ML-r²SCAN predicts that Ag<sub>3</sub>Co<sub>3</sub>P<sub>2</sub>S<sub>8</sub> (#1) has a mean acoustic wave velocity of 2.67 km s⁻¹.
ML-r2SCAN+U gives GdGa<sub>3</sub>(BO<sub>3</sub>)<sub>4</sub> (#155) a mean acoustic wave velocity of 4.03 km s⁻¹.
ML-r²SCAN predicts that LaScO<sub>3</sub> (#62) has a mean acoustic wave velocity of 4.28 km s⁻¹.
ML-r2SCAN+rVV10 gives BaMgCuSe<sub>3</sub> (#11) a mean acoustic wave velocity of 2.26 km s⁻¹.